formula & symmetry & system & method & result \\
\hline
BeSnP2 & I-42d & temperature: 300 & ML-r2SCAN+rVV10 & mean lattice thermal conductivity with one isotope of each element at 300 K by the Boltzmann equation in r2SCAN 42 W/(m K) \\
orthorhombic lanthanum uranium oxide (La₂UO₆) & No. 31 & - & ML-r²SCAN & mean lattice thermal conductivity with one isotope of each element at 300 K by the Boltzmann equation in r2SCAN 2.4 W/(m K) \\
Ca4SeO7 & F-43m & temperature: 300 & ML-r²SCAN & mean lattice thermal conductivity with one isotope of each element at 300 K by the Boltzmann equation in r2SCAN 7 W/(m K) \\
Tl2SrTeO6 & P-1 & - & ML-r²SCAN & mean lattice thermal conductivity with one isotope of each element at 300 K by the Boltzmann equation in r2SCAN 0.9 W/(m K) \\
triclinic Ba₉Si₂Sn₄As₁₂ & No. 2 & - & ML-r²SCAN & mean lattice thermal conductivity with one isotope of each element at 300 K by the Boltzmann equation in r2SCAN 0.7 W/(m K) \\
rhombohedral BiVO₄ (bismuth vanadium tetraoxide) & No. 160 & at 300 K & ML-r²SCAN & isotopically pure lattice thermal conductivity 1.5 W/(m K) \\
tetragonal barium strontium calcium fluoride (BaSrCa₂F₈) & No. 139 & at 300 K & ML-r²SCAN & isotopically pure lattice thermal conductivity 4 W/(m K) \\
YBiTe3 & P21/m & - & ML-r²SCAN & mean lattice thermal conductivity with one isotope of each element at 300 K by the Boltzmann equation in r2SCAN 1.5 W/(m K) \\
orthorhombic SnSbSe₂Cl & No. 62 & - & ML-r2SCAN+rVV10 & mean lattice thermal conductivity with one isotope of each element at 300 K by the Boltzmann equation in r2SCAN 0.9 W/(m K) \\
monoclinic Al₄Ge₃O₁₂ & No. 12 & - & ML-r²SCAN & mean lattice thermal conductivity with one isotope of each element at 300 K by the Boltzmann equation in r2SCAN 24 W/(m K) \\
NaGe3SbTe5 & R3m & - & ML-r2SCAN+rVV10 & mean lattice thermal conductivity with one isotope of each element at 300 K by the Boltzmann equation in r2SCAN 0.9 W/(m K) \\
AgCuTb2Te4 & I-4 & at 300 K & ML-r2SCAN+rVV10 & isotopically pure lattice thermal conductivity 1.1 W/(m K) \\
BaHfS3 & R-3c & temperature: 300 & ML-r2SCAN+rVV10 & mean lattice thermal conductivity with one isotope of each element at 300 K by the Boltzmann equation in r2SCAN 2.0 W/(m K) \\
trigonal Ca₁₀(PO₄)₆S & No. 147 & at 300 K & ML-r²SCAN & isotopically pure lattice thermal conductivity 1.3 W/(m K) \\
tetragonal K₃Mg₂Zn₄Bi₂P₃ & No. 123 & - & ML-r2SCAN+rVV10 & mean lattice thermal conductivity with one isotope of each element at 300 K by the Boltzmann equation in r2SCAN 1.9 W/(m K) \\
trigonal lithium yttrium zinc phosphide (LiYZnP₂) & No. 156 & at 300 K & ML-r²SCAN & isotopically pure lattice thermal conductivity 5 W/(m K) \\